Estimated by a model fitted to DFT

Formula, Space group, System, Functional, Remark, Result
La2O3, P-3m1, "Pd(i) carrying total charge 0, hexagonal", ML-r2SCAN, -, migration barrier 0.59 eV
β-Si3N4, -, one P atom in place of a host Si atom as a nearest neighbour of a single Sn atom replacing Si, ML-HSE06, -, pair binding energy (P_Si(-1) + Sn_Si(-2) → P_Si–Sn_Si(-3)) -0.05 eV
rhombohedral LaAlO3, -, Hf atom at an interstitial site carrying total charge +4, ML-predicted r2SCAN, -, migration barrier 2.87 eV
rutile GeO2, P42/mnm, Ga on Ge's site next to S on O's site, surrogate HSE06, shallow levels aren't counted, thermodynamic charge transition level (+5/+3) from the valence band 0.29 eV
m-ZrO2, -, Fe_Zr-Si_Zr pair, ML-HSE06, shallow levels aren't counted, ε(0/-1) measured down from the conduction band edge 3.93 eV
zinc-blende InP, -, Mn_In substitutional defect next to C occupying one P site, ML-predicted HSE06, -, binding energy with the Fermi level at the valence band's top 0.47 eV
GaN, P63mc, "Ta_Ga-V_Ga pair carrying total charge -1, wurtzite", ML-estimated r2SCAN, -, energy barrier for diffusion (excluding formation) 2.66 eV
ZnTe, -, "Sn_i [+1], zinc-blende", ML-estimated r2SCAN, -, long-range migration barrier 0.91 eV
α-Al2O3, -, Sn substituting for Al paired with a Ti atom occupying an Al site, ML-estimated HSE06, -, binding energy (positive if they attract) (Sn_Al(+1) + Ti_Al(+1) → Sn_Al–Ti_Al(+2)) -0.4 eV
4H-SiC, -, nearest-neighbor pair of an O_i interstitial and a Sc_Si substitution, estimated HSE06, -, binding energy (positive if they attract) (Sc_Si(-1) + O_i(-2) → Sc_Si–O_i(-3)) -0.15 eV
orthorhombic Si2N2O, -, P_i [+5], estimated r2SCAN, -, migration barrier 2.29 eV
2H-WSe2, -, Mn occupying one W site paired with the F interstitial at nearest-neighbour distance, surrogate HSE06, -, binding energy of the neutral pair 1.04 eV
zinc-blende AlAs, -, Te_As substitutional defect and N occupying one As site side by side, ML-HSE06, -, binding energy (positive if they attract) (between neutral defects) 0.13 eV
HfO2, P21/c, "Cd migration by the vacancy mechanism, monoclinic, on Hf's site, paired with a vacancy of Hf, charge -6", ML-estimated r2SCAN, -, migration barrier 2.34 eV
SnO2, -, "diffusing Pt interstitials carrying total charge +1, rutile", surrogate r2SCAN, -, activation energy for migration 0.67 eV
HfZrO4, Pc, "nearest-neighbor pair of As on the Hf site and an Al atom occupying a Hf site, an ordered alloy", ML-estimated HSE06, -, binding energy (positive if they attract) (Al_Hf(+1) + As_Hf(+1) → Al_Hf–As_Hf(+2)) 0.45 eV
cubic GaP, -, nearest-neighbor pair of lanthanum in place of one gallium atom and iron replacing a gallium atom, ML-predicted HSE06, -, stabilization energy of the pair in Fe_Ga(0) + La_Ga(0) → Fe_Ga–La_Ga(0) 0.19 eV
fluorite CeO2, -, P on the O sublattice adjacent to Ce at an interstitial site, surrogate HSE06, shallow levels aren't counted, transition level below conduction band (+2/0) 0.3 eV
monoclinic Ga2O3, -, Ta_Ga substitution paired with a Li atom at an interstitial site, surrogate HSE06, shallow levels aren't counted, ε(+3/+2) referenced to the valence band edge 2.97 eV
HfSiO4, I41/amd, "diffusing Ni interstitials in charge state +1, zircon-type", ML-predicted r2SCAN, -, energy barrier for diffusion (excluding formation) 0.45 eV
bixbyite In2O3, Ia-3, Ge_In-Fe_i complex, ML-predicted HSE06, -, binding energy with the Fermi level at mid-gap -0.32 eV
C, Fd-3m, P-on-C substitution and one Cu atom in an interstitial position side by side, ML-predicted HSE06, -, charge-conserving binding energy for P_C(+1) + Cu_i(0) → P_C–Cu_i(+1) 0.18 eV
periclase (MgO), -, "Se replacing an O atom next to an extra, interstitial F atom", surrogate HSE06, -, binding energy (positive if they attract) (between neutral defects) 1.09 eV
bulk hexagonal BN, -, one F atom in an interstitial position paired with C on the N sublattice at nearest-neighbour distance, ML-estimated HSE06, shallow levels aren't counted, E(0/-1) − E_VBM 3.09 eV